Estimates, from a fitted model

Columns: ML-estimated Debye temperature Θ_D [K]; ML-estimated coefficient of thermal expansion [10⁻⁶/K]; ML-estimated total thermal conductivity [W/(m K)]; ML-estimated Young's modulus E [GPa]
KLa3Cd2Fe2As8 = 230 14.4 1.60 75
BeGeAsP = 460 5.7 26.0 142
Yb3Cu8Ge4 (space group P63mc) = 259 15.6 20.0 104
TaBi = 191 8.7 6.2 105
Mg2ZrS4 = 350 10.5 2.20 73
NbAlPd2 = 216 12.3 11.5 119
Te0.26CuSe3.74Rh2 = 193 9.8 1.70 65
Mn2GeRh = 336 13.3 6.8 165